Estimates, from a fitted model

Columns: ML-estimated characteristic Debye temperature [kelvin]; ML-estimated highest Γ-point phonon frequency [cm⁻¹]; ML-estimated shear modulus [GPa]
Sn₄Rh: 247 185 38
SbPdRu: 256 237 51
Zr₂Pd₀.₇₇Ru₀.₂₃: 222 224 30
GaTmPd: 231 216 33
YPd₄B: 311 528 56
TaGaPd: 287 239 68
AuMo2: 332 268 90
FeAs₀.₉Sb₀.₁Te: 400 328 90
YAlAg2 [Fm-3m]: 216 210 24
SrK₂SnS₂Se₂: 201 325 14
CeNdZr: 167 164 19
ZrTi₂Ni₂Sb₄Pd₂ [Pm, monoclinic]: 308 273 48
Er₃Au₃P₄: 247 340 44
YPt2P2: 268 457 55
VCr₂Te₄: 203 255 29
Tc₂CuI: 209 265 30